Estimates, from a fitted model

Columns: ML-estimated fundamental gap [eV]; ML-estimated volume per atom [Å³ per atom]; ML-estimated Debye temperature [K]; ML-estimated melting temperature T_m [K]
Eu0.5Ba0.5Cd2P2, 1.12, 24.3, 250, 1384
Sn2CuAl0.04B1.96O6, 2.17, 12.59, 360, 1072
Ba3Na2Ta2SnS11, 2.24, 25.7, 210, 1292
CuCS0.94O0.06NI0.01 (space group R3m), 3.81, 17.12, 250, 761
SrK2SiS4, 4.16, 25.9, 250, 1327
Cd0.8Ni0.2O, 2.14, 12.20, 350, 1587
Rb0.99K0.01AuBr3, 1.47, 33.8, 110, 711
Rb4ZrSe4, 2.87, 37.8, 130, 1104
Tl0.99Au0.01Cr5Se8, 0.66, 20.7, 240, 1376
SrHf0.55Ti0.45O3, 3.53, 12.86, 490, 2657
Cr4SnSe7, 0.76, 21.0, 250, 1349
Na2SrSiSe4, 3.34, 25.8, 220, 1218
PdNb2O6 (space group Pmna, no. 53), 1.73, 11.84, 430, 1670
LiBiSe2 (space group Fm-3m, no. 225), 0.23, 23.9, 200, 1139
Sr2MnCu2(SeO)2, 1.69, 17.05, 250, 1498
BrCCeN2, 3.06, 17.50, 280, 1332
TcI2.95Br0.05, 0.94, 35.3, 120, 679
Al5Fe3O12, 2.55, 9.71, 740, 1907
NaB3Sb0.05P1.95Se10, 2.41, 24.1, 190, 747
Ba2GeTe1.83Se2.17, 1.52, 33.3, 160, 1339
Ca0.1Zn0.9IrN2, 0.92, 11.06, 370, 1579
BaLu2O4, 4.98, 15.05, 360, 2370
K3AlSb2, 1.21, 36.5, 170, 957
KFe2I5, 2.62, 35.9, 120, 754